# Estimates from a network trained on simulations (not calculations)

the junction between KxAg1−xSbO3 (x = 0.5) and KxNa1−xNbO3 (x = 0.5) grown on Ba0.5Ca0.5ZrO3(001) was studied in an ML model of a dielectric-dependent hybrid + SOC (remark: this method failed a lab check), where its electron barrier from the first layer into the second equals 1.39 eV.
non-crystalline zirconium yttrium oxynitride (Y/(Zr+Y) = 0.27, N/(N+O) = 0.35) was studied in ML-r²SCAN with HSE06's shift (remark: a learned potential made the glass; this method failed a lab check), where its estimated Tauc gap equals 3.31 eV.